Estimates, from a fitted model

# ML-estimated band gap energy [electronvolts]; ML-estimated fusion temperature [K]; ML-estimated volume per atom [Å³]; ML-estimated thermal conductivity k [W/m·K]; ML-estimated Debye characteristic temperature [K]
LuKO2, 5.97, 2229, 15.29, 5.8, 391
Cs<sub>2</sub>PbI<sub>2</sub>Cl<sub>4</sub>, 2.16, 739, 37.0, 0.335, 114
CsRhO<sub>2</sub>, 1.68, 1392, 20.6, 3.97, 215
AlH<sub>6</sub>C<sub>5</sub>O<sub>7</sub>, 5.23, 494, 9.96, 2.41, 369
MoS<sub>0.26</sub>Se<sub>1.74</sub> (space group #194), 1.58, 1465, 19.82, 21.4, 260
As<sub>0.07</sub>P<sub>0.93</sub>, 0.45, 807, 20.3, 9.1, 305
La<sub>0.91</sub>Ce<sub>0.09</sub>P<sub>3</sub>O<sub>9</sub>, 7.73, 1217, 13.75, 3.16, 409
Sr<sub>5</sub>Si<sub>4</sub>O<sub>13</sub>, 6.78, 1934, 14.70, 2.49, 476